Surrogate-model predictions

According to ML-HSE06, a single Li interstitial and interstitial Ni on neighbouring sites in In0.5Ga0.5As, with In and Ga in alternate (001) planes (the real alloy is mostly random) has a neutral binding energy of 0.14 eV.